{"compound": "ZrTe5(010) [Cmcm] grown on Rh2P(111) [Fm-3m]", "method": "ML-r2SCAN+rVV10", "remark": "this method failed a lab check", "work of separation per unit area [J m-2]": 1.02}
{"compound": "WC(10-10) [P-6m2] grown on TmIn3(111) [Pm-3m]", "method": "ML-r2SCAN+rVV10", "remark": "this method failed a lab check", "work of separation per unit area [J m-2]": 2.79}
{"compound": "Cu(110) [Fm-3m] grown on SrO(100) [Fm-3m]", "method": "ML-r2SCAN+rVV10", "remark": "this method failed a lab check", "work of separation per unit area [J m-2]": 1.09}
{"compound": "Y2C(0001) [R-3m] grown on ZnTe(110) [F-43m]", "method": "ML-r2SCAN+rVV10", "remark": "this method failed a lab check", "work of separation per unit area [J m-2]": 1.72}
{"compound": "Ni3C(01-12) [R-3c] grown on BP(100) [F-43m]", "method": "ML-r2SCAN+rVV10", "remark": "this method failed a lab check", "work of separation per unit area [J m-2]": 3.87}
{"compound": "Pm-3m Pd3Sn(110) on Pm-3m ScF3(110)", "method": "ML-r2SCAN+rVV10", "remark": "this method failed a lab check", "work of separation per unit area [J m-2]": 0.65}
{"compound": "R-3m RbTmS2(10-14) on Fm-3m LiF(100)", "method": "ML-r2SCAN+rVV10", "remark": "this method failed a lab check", "work of separation per unit area [J m-2]": 0.39}
{"compound": "P-4m2 AlInAs2(100) [zincblende (110)] on Fm-3m TaC(100)", "method": "ML-r2SCAN+rVV10", "remark": "this method failed a lab check", "work of separation per unit area [J m-2]": 1.06}